Estimates for ideal, clean interfaces

compound  method  work of separation [J/m²]
hexagonal Nb$_3$Te$_4$ (10$\bar{1}$0) covered by rhombohedral Sb (0001)  ML-estimated r²SCAN+rVV10  0.7
cubic ScS (100) covered by CrB-type TaB (010)  ML-estimated r²SCAN+rVV10  2.4